Neural-network predictions for materials that may not exist

When monoclinic Zr₄CuBr₃Cl₂ [C2/m] is calculated with ML-r²SCAN, the absorption cross section per unit volume of a small sphere in water from 700 to 1350 nm is 6.04 μm²/μm³.

We ran ML-r²SCAN on Np3Mn7AlRh [P-6m2] and found that its absorption cross section per unit volume of a small sphere in water from 700 to 1350 nm is 4.05 μm²/μm³.

We ran ML-r²SCAN on rhombohedral Sr₃YPd₈ [R3m] and found that its absorption cross section per unit volume of a small sphere in water from 700 to 1350 nm is 4.76 μm²/μm³.

We ran ML-r²SCAN on monoclinic YPt₆Sb₂ [C2/m] and found that its absorption cross section per unit volume of a small sphere in water from 700 to 1350 nm is 4.88 μm²/μm³.

We ran ML-r²SCAN on tetragonal Sr₂IrC₃Ga₄ [P4̄m2] and found that its absorption cross section per unit volume of a small sphere in water from 700 to 1350 nm is 6.80 μm²/μm³.

When tetragonal RuRh₆Pt [P4/mmm] is calculated with ML-r²SCAN, the absorption cross section per unit volume of a small sphere in water from 700 to 1350 nm is 1.34 μm²/μm³.

We ran ML-r2SCAN+rVV10 on rhombohedral Ca₇Dy₃Hf₂O₅ [R3̄m] and found that its absorption cross section per unit volume of a small sphere in water from 700 to 1350 nm is 8.60 μm²/μm³.

We ran ML-r²SCAN on hexagonal NbSe [P6/mmm] and found that its absorption cross section per unit volume of a small sphere in water from 700 to 1350 nm is 6.10 μm²/μm³.